# Surrogate-model predictions for possibly hypothetical materials

Sb₃Ni₂₀B₆ in Fm3̄m, no. 225, Sb/Ni site exchange, charge: 0 by ML-DFT (r2SCAN) => formation energy of a close antisite pair 2.81 eV